Machine-learning estimates, not calculations

compound	method	remark	work of separation [J/m^2]
cubic Fe(110)/tetragonal BaTiO3(100)	ML-estimated r2SCAN+rVV10	this method failed a lab check: work of separation	2.13
cubic TmTl(111)/hexagonal YCu5(0001)	ML-estimated r2SCAN+rVV10	-	2.76
tetragonal TaMoN(001)/tetragonal MgF2(101)	ML-estimated r2SCAN+rVV10	this method failed a lab check: work of separation	0.7
cubic LaRu2(111)/tetragonal MoSi2(110)	ML-estimated r2SCAN+rVV10	-	3.04